{"compound": "Ti2TlBi2", "space_group": "C2/m", "system": "(40-1)-oriented surface", "method": "ML-r2SCAN+rVV10", "surface energy γ [J m⁻²]": 0.7}
{"compound": "CaMg3Rh", "space_group": "P21/m", "system": "(10-1) surface", "method": "ML-r²SCAN", "surface energy γ [J m⁻²]": 0.8}
{"compound": "SrFe4V2O12", "space_group": "R-3", "system": "(02-21) surface", "method": "ML-r²SCAN", "surface energy γ [J m⁻²]": 0.8}
{"compound": "AlCl3", "space_group": "Fddd", "system": "(001)-oriented surface", "method": "ML-r2SCAN+D4", "surface energy γ [J m⁻²]": 0.1}
{"compound": "Ti2AsTe2", "space_group": "R-3m", "system": "(20-25)-oriented surface", "method": "ML-r2SCAN+rVV10", "surface energy γ [J m⁻²]": 0.5}
{"compound": "Tl2VTe3", "space_group": "C2/m", "system": "(11-1)-oriented surface", "method": "ML-r²SCAN", "surface energy γ [J m⁻²]": 0.2}
{"compound": "Nb3Tc", "space_group": "P4/mmm", "system": "(103)-oriented surface", "method": "ML-r²SCAN", "surface energy γ [J m⁻²]": 2.8}
{"compound": "Ba11SnTe10Se3", "space_group": "R3", "system": "(0001)-oriented surface", "method": "ML-r2SCAN+rVV10", "surface energy γ [J m⁻²]": 0.5}
{"compound": "Mo6InGe", "space_group": "Pm-3", "system": "(210)-oriented surface", "method": "ML-r²SCAN", "surface energy γ [J m⁻²]": 2.6}
{"compound": "MnFe4B2Zn", "space_group": "I4/mcm", "system": "(001) surface", "method": "ML-r²SCAN", "surface energy γ [J m⁻²]": 2.1}
{"compound": "Sc3NbBe4La4", "space_group": "Pmmn", "system": "(001)-oriented surface", "method": "ML-r²SCAN", "surface energy γ [J m⁻²]": 0.7}
{"compound": "Li3Y13O10N6", "space_group": "R3m", "system": "(0001)-oriented surface", "method": "ML-r²SCAN", "surface energy γ [J m⁻²]": 0.3}
{"compound": "Bi6FeNb3O18", "space_group": "P1", "system": "(010)-oriented surface", "method": "ML-r2SCAN+U", "surface energy γ [J m⁻²]": 0.9}
{"compound": "Hf2Zr21Ta12Al15N20", "space_group": "Cm", "system": "(42-1) surface", "method": "ML-r²SCAN", "surface energy γ [J m⁻²]": 2.1}
{"compound": "Cu3Al", "space_group": "Pm-3m", "system": "(111) surface", "method": "ML-r²SCAN", "surface energy γ [J m⁻²]": 1.5}
{"compound": "Zr3Ta4Fe3Si8", "space_group": "Cmce", "system": "(131) surface", "method": "ML-r²SCAN", "surface energy γ [J m⁻²]": 2.2}